Machine-learning estimates (not calculations):

Formula  Symmetry  System  Functional  Remark  Result
Na2TeO4  Fd-3m  neutral O vacancy, O-rich  ML-r2SCAN  -  formation enthalpy 1.83 eV
BaTeS3  Pnma  P on S's site, in the growth that favours it most  ML-r2SCAN+rVV10 with HSE06 band edges  further charges may be stable  defect formation enthalpy with the Fermi energy at midgap 3.56 eV
triclinic Pb12H24MnN10O10  P-1  -  ML-r2SCAN+rVV10  -  estimated band gap 1.41 eV
rhombohedral ordered AgThNTe0.5Se0.5(01-18) surface  R3m  from the bulk band edges  ML-HSE06  -  ionization potential 4.38 eV
orthorhombic Y4Rh3Sb  Pmm2  -  ML-r2SCAN  -  intraband plasma frequency 2.70 eV
AlPCl6  Cmcm  -  ML-r2SCAN  without LO-TO splitting  highest Γ-point phonon frequency 604 1/cm
tetragonal ordered Zr0.75Ti0.25O2  I-42m  point defect Zr_{Ti}, at the allowed chemical potentials that minimize its formation energy  ML-r2SCAN with HSE06 band edges  further charges may be stable  defect formation enthalpy with the Fermi energy at midgap 0.14 eV
monoclinic ordered Cs0.25Rb0.75MgCl3(001) surface  Pm  -  ML-r2SCAN+rVV10  -  E_surf 0.29 J m⁻²
BaSrMg2Ge2  P4mm  -  ML-r2SCAN  -  ΔEf -0.64 eV atom⁻¹
NaMgWN3  Cmcm  (010) surface  ML-r2SCAN+rVV10  -  ionization potential 3.68 eV
amorphous (Si0.76Ti0.24)O2  -  -  ML-r2SCAN+rVV10  a learned potential made the glass  Young's modulus of elasticity 63 GPa
In0.625Ga0.375As0.6875P0.3125/In0.5625Al0.4375As0.75P0.25 heterojunction on GaAs(110)  -  -  ML-HSE06 + spin-orbit coupling  this method failed a lab check  valence band offset Ev(In0.625Ga0.375As0.6875P0.3125) − Ev(In0.5625Al0.4375As0.75P0.25) 0.22 eV
amorphous Ge41Se46Te13  -  -  ML-HSE06  a learned potential made the glass  estimated E_gap (excl. tail states) 1.76 eV
orthorhombic RbK2RhH6  Fmm2  -  ML-r2SCAN  -  direction-averaged coefficient of linear thermal expansion (CLTE) at room temperature 28.7 ppm/°C
single-layer PtSe2/AuIn2 (111)  -  -  ML-r2SCAN+rVV10 with HSE06 band edges  this method failed a lab check  n-type barrier height 0.75 eV
orthorhombic TlIrS2  Pmna  -  ML-HSE06  -  estimated band gap 0.94 eV
NbPt8Zn2  C2/m  -  ML-r2SCAN  -  estimated band gap 0.00 eV
Ag3Re gate on a-Al2O3  -  -  ML-r2SCAN  a learned potential made the glass  unrelaxed W_sep 0.58 J m⁻²
rhombohedral ordered MgTe0.75Se0.25(01-18) surface  R3m  -  ML-r2SCAN+rVV10  -  ionization potential 6.04 eV
LaCu2/CdS (000-1) metal-semiconductor junction  -  -  ML-r2SCAN  -  interface energy E_int -2.17 J m⁻²
tetragonal LiBeP  P4/nmm  point defect Mg_{Li}  ML-r2SCAN with HSE06 band edges  further charges may be stable  (0/+) donor level above the valence band 1.78 eV
β-(In0.125Ga0.875)2O3/β-Al1.25In0.25Ga0.5O3 heterojunction on β-Al0.75Ga1.25O3(−201)  -  -  an ML model of a dielectric-dependent hybrid + spin-orbit coupling  this method failed a lab check  conduction band offset Ec(β-Al1.25In0.25Ga0.5O3) − Ec(β-In0.25Ga1.75O3) 0.83 eV
orthorhombic Sc3VC4(211) surface  Pmma  -  ML-PBEsol  -  work function Φ 3.34 eV
monoclinic CuFeAs2O7  P21/c  -  ML-r2SCAN+U  -  ΔEf -1.37 eV atom⁻¹
orthorhombic SrGd2O4 (001)/cubic MnSe (100)  -  -  ML-r2SCAN+rVV10  this method failed a lab check  work of separation 1.02 J m⁻²
amorphous indium silicon oxide (In0.6Si0.4O1.7)  -  -  ML-r2SCAN with HSE06's shift  a learned potential made the glass; this method failed a lab check  estimated Tauc bandgap Eg 3.22 eV
tetragonal ordered PtIn0.75Ga0.25(100) surface  P4/mmm  -  ML-r2SCAN  -  E_surf 1.12 J m⁻²
orthorhombic SrGd2O4  Pnma  -  ML-HSE06  -  electronic dielectric constant 3.82
InGaAs (In content 18.75%)/AlGaAs (Al content 18.75%) heterojunction on Ge(110)  -  -  ML-HSE06 + spin-orbit coupling  this method failed a lab check  conduction band offset Ec(Al0.1875Ga0.8125As) − Ec(In0.1875Ga0.8125As) 0.27 eV
amorphous Ti69Al17La14 oxide  -  -  ML-r2SCAN with HSE06's shift  a learned potential made the glass; this method failed a lab check  estimated Tauc bandgap Eg 4.18 eV
trigonal GeSbTe  P-3m1  -  ML-r2SCAN+rVV10  -  estimated band gap 0.00 eV
a-Si0.8Hf0.2O2/Ge7Sn stack  -  -  ML-r2SCAN with hybrid band edges  a learned potential made the glass; this method failed a lab check  electron injection barrier 4.39 eV